Provenance: each value below was estimated by a machine-learned model emulating the named method, and none was calculated or measured. Some random noise has been added.

The surrogate r2SCAN+rVV10 functional places the separation energy per unit area (after relaxation, impurity kept on the side that minimizes the energy) for the Pb(111)/tungsten carbide-type TaN(10-10) boundary decorated with 9.5e14 O atoms per square centimetre (remark: this method has passed no lab check, and failed one on pairs that react) at 1.0 J/m².
We consider the defect in Ge (Fd-3m) made by adding a single Li interstitial to a single Zn3V defect, for which the surrogate HSE06 incremental binding energy (separate cluster and interstitial minus the combined complex, all neutral) is about 1.4 eV.
The surrogate HSE06 result for the defect-pair binding energy (all species neutral, positive for attraction) of one Li atom adsorbed on the sheet and the Be_Mo substitutional defect on neighbouring sites in monolayer MoSe2 is about 1.7 eV.
The value we adopt for the surrogate r2SCAN relaxed work of separation (impurity left on the energetically preferred surface) of NbC(110) (rock salt structure) coated with W(110), with a sheet density of 7.1e14 O atoms per cm² at the boundary (remark: not checked against measurements) is 2.1 J/m2.
The surrogate r2SCAN value of the best-site segregation energy (interface minus semiconductor interior) for the As_Si substitutional defect placed at the V3Ge (relaxed from COD 1538974)-on-Si(001) interface (remark: an idealized interface) is about -0.7 eV.
Within the surrogate HSE06 approximation, the defect-defect binding energy for the Pd-on-Ce substitution with the Y-on-Ce substitution as its nearest neighbour in fluorite CeO2 (remark: all defects neutral) takes the value 0.27 eV.
Going by surrogate r2SCAN, the solute segregation energy (energy with the dopant at its preferred interface site less that with it in the semiconductor) for the HfOs (relaxed from COD 1523505)/Si(110) heterointerface hosting a substitutional N atom (remark: an idealized interface) should be -2.4 eV.
We consider Sn(100) bonded to lithium niobate-type LiNbO3(11-20) with 0.83 ML of B in between (remark: this method failed a lab check: a work of adhesion's change between two substrates), for which the surrogate r2SCAN+rVV10 relaxed separation work is 0.71 J/m2.
In surrogate HSE06, the stepwise interstitial binding energy associated with B at an interstitial site added to the dopant-decorated vacancy SV in Si (Fd-3m) (remark: all defects neutral) is 5.6 eV.
Turning to a complex of an extra Au atom between lattice sites and one W atom in an interstitial position at nearest-neighbour separation in Ge, the surrogate HSE06 pair binding energy (neutral charge states, negative if unbound) amounts to 0.2 eV.
For the neutral-pair binding energy of a pair of adjacent defects in monolayer WS2 comprising the C_S substitutional defect and the Mn adatom, surrogate HSE06 yields 3.4 eV.
In surrogate HSE06, the binding energy (drop in energy from two distant neutral defects to one neutral pair) associated with S on the N sublattice next to an interstitial Cr atom in wurtzite GaN is 0.72 eV.
We consider Te occupying one Si site at the junction of V3Ge and SiGe(001) (remark: an idealized interface), for which the surrogate r2SCAN segregation energy (best interface site versus semiconductor bulk, negative values favour pile-up) is -2.3 eV.
At the surrogate HSE06 level, the pair binding strength (energy by which the neutral pair lies below its separate neutral constituents) for Sn occupying one Si site as a nearest neighbour of one C atom in an interstitial position in SiGe, ordered as zinc blende (the real alloy is random) is 0.67 eV.
